Properties predicted by machine learning for known or invented materials.

[ML-r²SCAN+rVV10 and r²SCAN] monoclinic Cs2CdSe4 (C2/m): frequency of the most intense IR-active phonon = 141 1/cm